# Output of a DFT surrogate for possibly hypothetical materials (not first-principles results)

We ran ML-r2SCAN+rVV10 on amorphous Ti11Sb7Te82 (remark: a learned potential made the glass) and found that its formation energy is -0.06 eV atom⁻¹.
When Pd(111) on TiO2(110) (rutile structure) is calculated with ML-r2SCAN+rVV10 with HSE06 band edges, the n-type barrier height is 0.70 eV.